{"compound": "Al₀.₈₇₅Ga₀.₁₂₅As₀.₈₇₅P₀.₁₂₅–HgZnSe (6.25% Hg) heterointerface, (001) orientation, at the in-plane lattice constant of MgS₀.₇₅Te₀.₂₅", "method": "ML-HSE06 with spin–orbit coupling", "remark": "this method failed a lab check", "E_v(Al₀.₈₇₅Ga₀.₁₂₅As₀.₈₇₅P₀.₁₂₅) - E_v(Hg₀.₀₆₂₅Zn₀.₉₃₇₅Se) [eV]": 0.4}
{"compound": "In0.3125Ga0.6875Sb/InAs0.5Sb0.5 on GaSb(001)", "method": "ML-HSE06 with spin–orbit coupling", "remark": "this method failed a lab check", "E_v(In₀.₃₁₂₅Ga₀.₆₈₇₅Sb) - E_v(InAs₀.₅Sb₀.₅) [eV]": 0.2}
{"compound": "Si0.03125Ge0.96875/Si0.46875Ge0.53125 on Si0.75Ge0.25(001)", "method": "ML-HSE06 with spin–orbit coupling", "remark": "this method failed a lab check", "E_v(Si₀.₀₃₁₂₅Ge₀.₉₆₈₇₅) - E_v(Si₀.₄₆₈₇₅Ge₀.₅₃₁₂₅) [eV]": 0.5}
{"compound": "In₀.₆₂₅Al₀.₃₇₅As₀.₉₃₇₅P₀.₀₆₂₅–In₀.₇₅Ga₀.₂₅As₀.₃₇₅P₀.₆₂₅ heterointerface, (001) orientation, at the in-plane lattice constant of InP", "method": "ML-HSE06 with spin–orbit coupling", "remark": "this method failed a lab check", "E_v(In₀.₆₂₅Al₀.₃₇₅As₀.₉₃₇₅P₀.₀₆₂₅) - E_v(In₀.₇₅Ga₀.₂₅As₀.₃₇₅P₀.₆₂₅) [eV]": 0.0}
{"compound": "GaAs–GaAsSb (25% Sb) heterointerface, (110) orientation, at the in-plane lattice constant of Ge", "method": "ML-HSE06 with spin–orbit coupling", "remark": "this method failed a lab check", "E_v(GaAs) - E_v(GaAs₀.₇₅Sb₀.₂₅) [eV]": -0.4}
{"compound": "SiGe (84.375% Ge)–GaPSb (31.25% Sb) heterointerface, (001) orientation, at the in-plane lattice constant of GaAs", "method": "ML-HSE06 with spin–orbit coupling", "remark": "this method failed a lab check", "E_v(Si₀.₁₅₆₂₅Ge₀.₈₄₃₇₅) - E_v(GaP₀.₆₈₇₅Sb₀.₃₁₂₅) [eV]": 0.3}
{"compound": "Al₀.₈₇₅Ga₀.₁₂₅As₀.₀₆₂₅Sb₀.₉₃₇₅–AlSb heterointerface, (001) orientation, at the in-plane lattice constant of GaSb", "method": "ML-HSE06 with spin–orbit coupling", "remark": "this method failed a lab check", "E_v(Al₀.₈₇₅Ga₀.₁₂₅As₀.₀₆₂₅Sb₀.₉₃₇₅) - E_v(AlSb) [eV]": 0.0}
{"compound": "InGaAs (12.5% In)–CdS heterointerface, (001) orientation, at the in-plane lattice constant of InAs", "method": "ML-HSE06 with spin–orbit coupling", "remark": "this method failed a lab check", "E_v(In₀.₁₂₅Ga₀.₈₇₅As) - E_v(CdS) [eV]": 1.4}